Machine-learning estimates, not calculations

ML-r²SCAN+rVV10 run on I4/mmm Gd2BiO2(001) on a C2/m As2Te3(001) substrate (remark: this method failed a lab check: work of separation) finished: ideal work of separation = 2.21 J/m^2